Estimated by a model fitted to DFT

Q: What does ML-r2SCAN+rVV10 give for CuAl2-structured Ta2Si(112) with an Os(0001) overlayer (remark: this method has passed no lab check, and failed one on pairs that react)?
A: The ideal work of separation is 5.13 J/m².

Q: What does ML-r2SCAN+rVV10 give for Tm(0001) (P63/mmc) deposited on TaAs(101) (I41md)?
A: The ideal work of separation is 3.79 J/m².

Q: What does ML-r2SCAN+rVV10 give for Ni3Sn4(100) (C2/m) deposited on Ac(111) (Fm-3m)?
A: The ideal work of separation is 2.69 J/m².

Q: What does ML-r2SCAN+rVV10 give for Zr5Al3C(0001) (P63/mcm) deposited on Al2O3(0001) (R-3c) (remark: this method failed a lab check: work of separation)?
A: The ideal work of separation is 2.6 J/m².

Q: What does ML-r2SCAN+rVV10 give for Mn2Au(001) (I4/mmm) deposited on MgSb2O6(001) (P42/mnm) (remark: this method failed a lab check: work of separation)?
A: The ideal work of separation is 4.03 J/m².

Task: estimate the ML-r2SCAN+rVV10 result for ilmenite-structured ZnTiO3(0001) with a Rh(111) overlayer (remark: this method failed a lab check: a work of adhesion's change between two substrates).
Answer: ideal work of separation 1.39 J/m²

Q: What does ML-r2SCAN+rVV10 give for Si3Ge(210) (P-4m2) [diamond structure (310)] deposited on BaMoO4(001) (I41/a)?
A: The ideal work of separation is 0.91 J/m².

Task: estimate the ML-r2SCAN+rVV10 result for BaMoO3(100) (Pm-3m) deposited on V2AlC(0001) (P63/mmc).
Answer: ideal work of separation 3.87 J/m²